Estimates only: a machine-learned model predicted what each named method would give, and no value below is a calculation or measurement. Some random noise has been added.

Modelling the Cr–Al complex (Cr$_{i}$–Al$_{i}$) in quartz-type GeO$_2$ with surrogate HSE, one finds that the association energy (neutral pair from neutral constituents, positive = bound) is 1.6 eV.
The table lists the surrogate HSE E$_{bind}$ (positive = bound) for neutral pair from neutral constituents for F on O's site next to interstitial Li in MgO (Fm-3m) as 0.15 eV.
The binding energy (positive if they attract) (between neutral defects) for a substitutional Ru impurity at the Sn site paired with an interstitial Mn atom in rutile SnO2, according to surrogate HSE, is 3.1 eV.
The binding energy (positive if they attract) (between neutral defects) that surrogate HSE assigns to a defect pair of Be at the In position and Si at the P position in indium(III) phosphide (InP) is 0.04 eV.
For the binding energy (separated minus paired, all defects neutral) for magnesium occupying one Mo site as a nearest neighbour of the sodium adatom in ML MoS<sub>2</sub>, the surrogate HSE value is 2.3 eV.
Estimated association energy (energy cost of separating the pair) for neutral pair from neutral constituents for a Co interstitial next to Na replacing Hf in zircon-type HfSiO4 (surrogate HSE): 8.3 eV.
For indium-site sodium neighboring interstitial titanium in monoclinic ZnGaInO$_{4}$ (P2/m, no. 10, ordered alloy phase), surrogate HSE gives the complex binding energy (neutral defects, isolated defects minus complex) as 5.7 eV.
For Bi on C's site next to Na on C's site in C (Fd-3m), surrogate HSE gives the binding energy for neutral defects (> 0 is attractive) as 7.9 eV.
